crystal; functional; remark; ideal work of separation [J/m^2]
cubic Cu3VS4 (110) grown on cubic BaSnO3 (110); ML-r²SCAN+rVV10; this method failed a lab check; 1.10